Estimated by a model fitted to DFT

## monoclinic HfO2 (space group P21/c), Lu on Hf's site next to O on Hf's site
ML-estimated HSE06 results
binding energy (positive if they attract) (Fermi level at mid-gap): 0.49 eV

## alpha-Al2O3 (space group R-3c), Sn_Al–Cr_i
ML-HSE06 results
binding energy (positive if they attract) (Sn_Al(-1) + Cr_i(-1) → Sn_Al–Cr_i(-2)): 0.71 eV